Output of a DFT surrogate for known or invented materials

With ML-r2SCAN+rVV10, we obtain for PdPt5RhSr7 (P-4) a formation energy per atom of -0.67 eV/atom.